Predictions of a model fitted to DFT for real and hypothetical materials:

Q: What does ML-r2SCAN+rVV10 give for melt-quenched amorphous La-Ta-O (cation ratio La:Ta = 53:47) (remark: a learned potential made the glass)?
A: The energy of formation is -3.5 eV per atom.

Task: estimate the ML model of a dielectric-dependent hybrid + spin-orbit coupling result for the junction between KNb₀.₅Ta₀.₅O₃ and Ca₀.₅Ba₀.₅HfO₃, strained to BiInO₃ (001) (remark: this method failed a lab check).
Answer: conduction-band edge of Ba₀.₅Ca₀.₅HfO₃ above that of KTa₀.₅Nb₀.₅O₃ 2.4 eV